Estimates from a network trained on simulations for materials that may not exist.

Within ML-r2SCAN+rVV10, monolayer MoSSe (S side down) on NbS2 is found to have a W_ad (unrelaxed) of 0.34 J/m^2.

the ZrTe2/monolayer Bi2Se3 junction was studied in ML-r2SCAN+rVV10, where its W_ad (unrelaxed) equals 0.25 J/m^2.

Within ML-r2SCAN+rVV10, the Ta2Se/monolayer GaSe junction is found to have a W_ad (unrelaxed) of 0.28 J/m^2.

monolayer MoSSe (S side down) on Mg(0001) was studied in ML-r2SCAN+rVV10, where its W_ad (unrelaxed) equals 0.70 J/m^2.

the VSe2/monolayer MoSSe (S side down) junction was studied in ML-r2SCAN+rVV10, where its W_ad (unrelaxed) equals 0.31 J/m^2.

Within ML-r2SCAN+rVV10, the Ag(110)/monolayer GaSe junction is found to have a W_ad (unrelaxed) of 0.53 J/m^2.

the HfN(100)/monolayer WSi2N4 junction was studied in ML-r2SCAN+rVV10, where its W_ad (unrelaxed) equals 0.70 J/m^2.

Within ML-r2SCAN+rVV10, the Re(0001)/monolayer PtTe2 junction is found to have a W_ad (unrelaxed) of 1.73 J/m^2.

Within ML-r2SCAN+rVV10, the Ti2CCl2/monolayer SnS2 junction is found to have a W_ad (unrelaxed) of 0.23 J/m^2.

the Rh(110)/monolayer BiOCl junction was studied in ML-r2SCAN+rVV10, where its W_ad (unrelaxed) equals 0.87 J/m^2.

Within ML-r2SCAN+rVV10, the PtTe/monolayer GaSe junction is found to have a W_ad (unrelaxed) of 0.28 J/m^2.

Within ML-r2SCAN+rVV10, the Pd(100)/monolayer WSSe (Se side down) junction is found to have a W_ad (unrelaxed) of 1.32 J/m^2.